ML-DFT (r2SCAN) gives monoclinic BiCdS2Br (C2/m, No. 12) (at T = 300 K) a coherence contribution to lattice thermal conductivity in percent of 21.
ML-DFT (r2SCAN) predicts that orthorhombic Zn5GeGa4 (Cmm2, No. 35) has a density of states at the Fermi level of 0.26 per eV per atom.
ML-hybrid DFT (HSE06) gives rhombohedral Cs2Ba12Zr7Co7O42 (R-3, No. 148) a predicted minimum direct band gap of 1.8 eV.
ML-DFT (r2SCAN) predicts that trigonal CdZn(SeO4)2 (P-3, No. 147) has a phonon free energy at 100 K of 68 meV atom⁻¹.
ML-DFT (r2SCAN) predicts that tetragonal Mo2CuGa5 (P-4m2, No. 115) has an absorptive part ε_2 of the interband dielectric function averaged from 800 to 2500 nm of 11.
ML-r2SCAN+rVV10 gives hexagonal Na3Sr3AlP4 (P6_3mc, No. 186) a valence-band separation E_v1 − E_v2 of 0.16 eV.
ML-r2SCAN shifted to the HSE06 gap gives monoclinic CuCd2AlSe4 (Cm, No. 8) a threshold energy for direct absorption of 10 per micrometer of 2.9 eV.
ML-DFT (r2SCAN) predicts that tetragonal Hf2MgSc2TiFe2 (P4/mmm, No. 123) has a width of the hyperbolic frequency range of 0.00 eV.
ML-DFT (r2SCAN) gives rhombohedral YMg2Bi4Zn (R-3m, No. 166) an ε_2 at 2 eV excluding the intraband (Drude) term of 18.
ML-DFT (r2SCAN) predicts that Al3GaN4 (Cm) has a linear pressure coefficient of E_g of 40 meV/GPa.
ML-DFT (r2SCAN) gives rhombohedral K2Ra(CO3)2 (R-3m, No. 166) a c-axis hole effective mass of 17 m0.
ML-DFT (r2SCAN) gives tetragonal CaCuAsF (P4/nmm, No. 129) an elastic constant C12 of 42 GPa.
ML-DFT (r2SCAN) predicts that tetragonal YPt2Zn4 (P4_2/mnm, No. 136) has an absorptive part ε_2 of the interband dielectric function averaged from 800 to 2500 nm of 37.
ML-r2SCAN+rVV10 predicts that Sb2GeF8 (P-1) has a longitudinal speed of sound of 2.9 km/s.
ML-r2SCAN+rVV10 predicts that triclinic AuGeTeSe (P1, No. 1) has a density of states at the Fermi level of 0.19 per eV per atom.
ML-r2SCAN+rVV10 gives rhombohedral Ag2PtF6 (R-3, No. 148) a constant-volume specific heat capacity at 298 K of 0.36 J/(g K).
ML-DFT (r2SCAN) predicts that tetragonal LiAsH (P4/mmm, No. 123) has a ħω_p (intraband, unscreened) of 5.2 eV.
ML-DFT (r2SCAN) gives Ti5Si5Ni6Ru2 (Cmcm) an elastic constant C44 of 112 GPa.
ML-r2SCAN+U and HSE06 gives monoclinic SrNiSi2O6 (C2/c, No. 15) a birefringence δ of 0.03.
ML-r2SCAN+rVV10 gives a-Si0.89B0.11O1.775N0.113 (remark: a learned potential made the glass) an average cation CN of 3.9.
ML-DFT (r2SCAN) gives tetragonal Ta3Nb2V4S18 (I-4m2, No. 119) a maximum phonon wavenumber of 434 cm^-1.
ML-DFT (r2SCAN) gives monoclinic CrMn2Ru5 (Cm, No. 8) a DOS at E_F of 0.8 per eV per atom.
ML-r2SCAN+rVV10 predicts that tetragonal Ba3InS4Br (I4/mcm, No. 140) has a phonon free energy at 50 K of 25 meV atom⁻¹.
ML-DFT (r2SCAN) gives trigonal RhSc4 (P3_121, No. 152) a reflectance at 450 nm of 45 %.
ML-HSEsol gives RaCaSb2O7 (Fd-3m) a predicted minimum direct band gap of 2.6 eV.
ML-r2SCAN shifted to the HSE06 gap gives monoclinic Ba2La3InS8 (P2_1/c, No. 14) an Abbe number of 13.
ML-r2SCAN+U and HSE06 predicts that orthorhombic Sr4UON4 (P222_1, No. 17) has a largest squared electromechanical coupling coefficient for thickness vibration of 0.6 %.
ML-DFT (r2SCAN) predicts that hexagonal La6Sc3Fe2Sn3Ru3 (P-62m, No. 189) has a longitudinal speed of sound of 4.0 km/s.
ML-r2SCAN+U gives TiMn2TcO6 (R-3m) a net magnetic moment μ of 0.00 μ_B/atom.
ML-r2SCAN+U shifted to the HSE06 gap gives tetragonal Ba2YMoO6 (P4_2/mnm, No. 136) a threshold energy for direct absorption of 1 per micrometer of 2.1 eV.
ML-DFT (r2SCAN) predicts that CaFe2O4-type BaHo2O4 (remark: 4f levels left out) has a predicted volume deformation potential of the minimum direct band gap of 0.2 eV.
ML-r2SCAN+rVV10 gives tetragonal Pb26BeS27 (I4/mmm, No. 139) a ΔH_f (incl. SOC) of -0.6 eV atom⁻¹.